# Estimates from a network trained on simulations for real and hypothetical materials (not simulated directly)

monoclinic C15H8Br2OS (space group No. 4) | ML-r2SCAN+rVV10 | ΔHf 0.0 eV/atom
hexagonal CeZnGe(10-10) surface (space group No. 194) | ML-r2SCAN | specific surface energy 1.4 J/m2
Nb(O2)F5 (space group Imm2) | ML-r2SCAN+rVV10 | electron band mass 6 mₑ
a-C0.44N0.33Ta0.23 (mass density 2.818 g cm⁻³) | ML-r2SCAN+rVV10 (remark: a learned potential made the glass) | energy of formation ΔEf -0.3 eV/atom
Ti6TlSb (space group Pm-3) | ML-r2SCAN | bulk modulus B 112 GPa
orthorhombic Na2Si2S5 (space group No. 63) | ML-r2SCAN+rVV10 (remark: without LO-TO splitting) | highest phonon wavenumber at q = 0 (without LO–TO splitting) 629 cm-1
Al(111) on SrO-ended SrTiO3(001) (cubic perovskite structure) | ML-r2SCAN+rVV10 with HSE06 band edges | n-type Schottky barrier 0.1 eV
orthorhombic Pd2Al3Si(013) surface (space group No. 51) | ML-r2SCAN | workfunction 4.5 eV
film of InAs (110) (F-43m) on ZnO (10-10) (P6_3mc) | ML-r2SCAN+rVV10 (remark: this method failed a lab check) | work of interfacial separation 0.9 J/m2
orthorhombic Mg3Ge2O5(OH)4 (space group No. 55) | ML-r2SCAN+rVV10 | hole eff. mass 6 mₑ
β-Al0.5In0.25Ga1.25O3/β-Al1.25In0.25Ga0.5O3 on β-AlGaO3(010) | an ML model of a dielectric-dependent hybrid + SOC (remark: this method failed a lab check) | CBM of β-Al1.25In0.25Ga0.5O3 relative to β-Al0.5In0.25Ga1.25O3 0.6 eV
rhombohedral Ge2O3 (space group No. 148) | ML-HSE06 | predicted energy gap 4.0 eV
tetragonal magnesium germanium phosphide (MgGeP2) (space group No. 122), As_P | ML-r2SCAN with HSE06 band edges (remark: further charges may be stable) | donor level (0/+) above Ev 0.0 eV
tetragonal Zr3Te2(110) surface (space group No. 139) | ML-r2SCAN+rVV10 | workfunction 3.8 eV
HfNBr bilayer (space group No. 59) | ML-r2SCAN+rVV10 (remark: this method failed a lab check) | interlayer separation energy 0.25 J/m2
Ga2YSbO6 (space group C2/c) | ML-r2SCAN | ion-clamped dielectric constant 4.0